Crystal & Symmetry & Method & Result \\
\hline
Be2YAgF8 & R32 & ML-DFT-r2SCAN & ΔE to next CB 2.7 eV \\
Sc4AuSe2Te & P2/m & ML-DFT-r2SCAN & ε2^inter(1.5 eV) 13 \\
RuMn3Mo3CaO12 & R-3 & ML-r2SCAN+U & elastic constant C11 321 GPa \\
Ga4Co4Ca3 & I-43m & ML-DFT-r2SCAN & cohesive energy 3.6 eV atom⁻¹ \\
ordered Cs0.5Na0.5C2N3 & C2/c & ML-DFT-r2SCAN & estimated Eg^dir 5.0 eV \\
CaAsP & C2 & ML-DFT-r2SCAN & Debye temperature TD 353 K \\
ordered Mg0.2Hg0.4Zn0.4Te & Pna21 & ML-r2SCAN+rVV10 and r2SCAN & effective e33 along the optimum direction 0.1 C m⁻² \\
FrRhNpSe3 & Cm & ML-r2SCAN+rVV10 & theoretical density 7.6 g/cm³ \\
Sn4In2K6N9 & C2/m & ML-DFT-r2SCAN & vt 2.8 km s⁻¹ \\
Co5Nb4Y & P4/mmm & ML-DFT-r2SCAN & ε2^inter(1.5 eV) 22 \\
AuPd2Sb & Fm-3m & ML-DFT-r2SCAN & energy of the lowest plasmon mode 13 eV \\
Cd2Th3La2B5C & Cmmm & ML-DFT-r2SCAN & reflectivity at 550 nm 53 % \\